# A fitted model's guesses for known or invented materials (not simulated directly)

Calculations on the ZrO$_2$/Ca$_3$Ru interface, with 2 O/nm² at the interface with ML-r²SCAN (remark: a learned potential made the glass) yield an unrelaxed work of separation of 3.39 J m-2.
Calculations on a MnPd(001) [P4/mmm] contact to CaZn$_2$P$_2$(0001) [P$\bar{3}$m1] with ML-r2SCAN+rVV10 with HSE06 band edges (remark: this method failed a lab check) yield an electron Schottky barrier of 0.74 eV.
Calculations on MgSi5P2 (space group P-4m2) with ML-r2SCAN+rVV10 yield an estimated band gap of 0.44 eV.
With ML-HSE06, we obtain for interstitial H in Ag2CdSnSeS3 (space group Cm) (remark: further charges may be stable) an E(+1/0) - E$_{VBM}$ of 1.11 eV.
With ML-r²SCAN, we obtain for Sn8Bi (space group I4/mmm) a formation energy from the elements of 0.16 eV per atom.
Calculations on paired Hg-on-Zn and Zn-on-Hg antisites in HgZnSi$_2$O$_6$ (space group C2/c, no. 15) (charge: 0) with ML-r²SCAN yield a defect formation energy E$_{form}$ of a closely spaced antisite pair of 0.98 eV.
Calculations on Ca3Ta4O12F2 (space group I-4m2) with ML-r²SCAN yield an effective mass of electrons of 0.74 m_0.
Calculations on Fm-3m Pt(111) on I41/amd TiO2(101) with ML-r2SCAN+rVV10 with HSE06 band edges (remark: this method failed a lab check) yield an electron Schottky barrier of 0.47 eV.
With ML-HSE06, we obtain for Mn$_2$PdO$_6$ (space group P$\bar{3}$1m, no. 162) a high-frequency dielectric constant of 7.23.
Calculations on non-crystalline Si$_{17.3}$Ti$_{16}$O$_{66.7}$ with ML-r2SCAN+rVV10 (remark: a learned potential made the glass) yield a density of 2.83 g/cm³.
With ML-r2SCAN+rVV10, we obtain for the (011) CsBi$_2$Br$_7$ surface (space group P$\bar{1}$, no. 2) (from the bulk band edges) an ionization potential (IP) of 6.98 eV.
With ML-r²SCAN, we obtain for LaMgCo4 (space group F-43m) an estimated band gap of 0.00 eV.
With ML-r2SCAN+U+rVV10, we obtain for NiS$_2$O$_5$ (space group C2/c, no. 15) an estimated band gap of 2.73 eV.
With ML-r2SCAN+U, we obtain for MgCo2Ti2O8 (space group Cc) an effective mass of electrons of 3.7 m_0.
Calculations on SrNi$_2$Sb$_4$ (space group I4/mmm, no. 139) with ML-r²SCAN yield a shear modulus μ of 22.2 GPa.
With an ML model of a dielectric-dependent hybrid + spin-orbit coupling, we obtain for the β-AlGaO$_3$–β-Al$_{0.25}$In$_{0.25}$Ga$_{1.5}$O$_3$ heterointerface (substrate: β-Ga$_2$O$_3$(001)) (remark: this method failed a lab check) a ΔE$_v$ (first layer relative to the second layer) of -0.12 eV.
Calculations on a dilute Hf solute in Nb (space group Im-3m) with ML-r²SCAN yield a solution enthalpy referenced to the pure solute element of 0.28 eV.
Calculations on Ag and Zr on each other's sites in ZrAg2P2 (space group P-3m1) (charge: 0) with ML-r²SCAN yield a defect formation energy E$_{form}$ of a closely spaced antisite pair of 2.32 eV.
Calculations on a vacancy on the Se sublattice ($\mathrm{V_{Se}}$) in Ga$_7$SbSe$_{20}$ (space group Cm, no. 8) (at the defect's most favorable μ limit) with ML-r2SCAN with HSE06 band edges (remark: further charges may be stable) yield a defect formation energy with E$_F$ halfway between the VBM and CBM of 0.74 eV.
Calculations on SrNpF$_5$ (space group C2/c, no. 15) with ML-r2SCAN+U (remark: without LO-TO splitting) yield a highest phonon wavenumber at q = 0 (without LO–TO splitting) of 444 cm^-1.
Calculations on the (001) K$_2$Er$_2$Al$_2$SeO$_{10}$ surface (space group P2$_1$/c, no. 14) with ML-r²SCAN yield a surface energy per unit area of 0.87 J m-2.
Calculations on YSiSbO$_5$ (space group Pbca, no. 61) with ML-r²SCAN yield a hole mass of 4.2 m_0.
With ML-HSE06, we obtain for HfTi$_4$S$_8$ (space group R$\bar{3}$m, no. 166) an estimated band gap of 0.00 eV.
Calculations on AuRe on amorphous HfO2 with ML-r²SCAN (remark: a learned potential made the glass; this method failed a lab check) yield an effective work function (EWF) of 4.54 eV.
Calculations on apatite-type Ba$_5$V$_3$O$_{12}$F with ML-HSE06 yield a high-frequency dielectric constant of 3.13.
Calculations on the interface between W(110) and rutile-structured SnO$_2$(101) with ML-r2SCAN+rVV10 with HSE06 band edges yield an electron Schottky barrier of -0.28 eV.
Calculations on migration of the La interstitial in La$_2$Ni$_{21}$B$_6$ (space group Fm$\bar{3}$m, no. 225) (path: the easiest) with ML-r2SCAN on a learned potential's paths yield a migration energy of 1.09 eV.
With ML-r²SCAN, we obtain for Li$_2$MgZnAs$_2$ (space group P$\bar{4}$m2, no. 115) a formation energy from the elements of -0.76 eV per atom.
With ML-HSE06, we obtain for interstitial Cd ($\mathrm{Cd_{i}}$) in ordered Hg$_{0.5}$Cd$_{0.5}$S (space group Pmn2$_1$, no. 31) (remark: further charges may be stable) an E(+1/0) - E$_{VBM}$ of 1.25 eV.
With ML-r2SCAN+rVV10 with HSE06 band edges, we obtain for RbN$_3$(001) [I4/mcm] covered by Mg$_2$V$_2$O$_7$(001) [P$\bar{1}$] a ΔE$_v$ (film relative to the substrate) of -1.70 eV.
Calculations on Ag4SeF (space group R-3m) with ML-r²SCAN yield a shear modulus μ of 13.0 GPa.
Calculations on the (001) surface of Ca3Fe2O5 (space group Immm) (from the bulk band edges) with ML-HSE06 yield an ionization potential (IP) of 3.54 eV.